Al0.75Ga0.25As0.5P0.5/Al0.75Ga0.25As0.75Sb0.25 heterojunction on a (001) InAs0.125P0.875 substrate / ML-HSE06 + SOC (remark: this method failed a lab check) / hole barrier from the first layer into the second -0.29 eV
Sn0.125Ge0.875/Ge0.375Si0.625 heterojunction on a (001) Ge substrate / ML-HSE06 + SOC (remark: this method failed a lab check) / hole barrier from the first layer into the second 0.60 eV